Compound & Space group & Case & Theory & Energy to exchange two nearby atoms [eV] \\
\hline
ZnCoFe$_4$O$_8$ & R3m & single Co ↔ Fe site swap, charge: 0 & ML-r2SCAN & -0.04 \\